Approximate values from a learned model for real and hypothetical materials (not first-principles results):

## In3Zn2Y3 (Cmcm, #63)
ML-r2SCAN results
shear elastic modulus: 43.6 GPa